ML estimates for known or invented materials (not simulated directly).

When a calcium atom occupying an erbium lattice site in rhombohedral erbium indium sulfide (Er3InS6) (R3) is calculated with an ML model of the study of a defect (r2SCAN, against HSE06's band edges) (remark: further charges may be stable), the defect formation energy (DFE) with E_F at the center of the band gap, under defect-favoring growth conditions is 0.3 eV.

When rutile IrO2(110) on top of rhombohedral MgPdF6(01-12) is calculated with ML-r2SCAN+rVV10 (remark: this method failed a lab check), the interfacial work of separation is 1.1 J m-2.

When a sulfur-site vacancy in triclinic SSe (P1) is calculated with ML-HSE (remark: further charges may be stable), the acceptor level (0/-) above E_v is 1.4 eV.

When the a-SiO2/a-HfO2 heterostructure with a ternary oxide interlayer of 75 cation% Ga and 25 cation% Eu is calculated with ML-r²SCAN (remark: a learned potential made the glass; this method failed a lab check; the HfO2 is largely crystalline), the ΔVt is -0.05 V.

When Tb on Ag's site in Ag2SnTeS2 (Imm2) (in the growth that favours it most) is calculated with ML-r2SCAN+rVV10 with HSE06 band edges (remark: further charges may be stable), the defect formation energy E^f for a mid-gap Fermi level is 1.7 eV.

We ran ML-r²SCAN on cubic Rh-Zn-Hf compound RhZnHf2 (Fm-3m) and found that its estimated energy gap is 0.0 eV.

When cubic GeTe(111) on top of tetragonal MoSi2(001) is calculated with ML-r2SCAN+rVV10 (remark: this method failed a lab check), the interfacial work of separation is 1.3 J m-2.

When Cu migration by the interstitial mechanism in BaCuLaTe2Se (Cmcm) (charge: 1, path: the easiest) is calculated with ML-HSE06 on a learned potential's paths, the migration energy is 0.5 eV.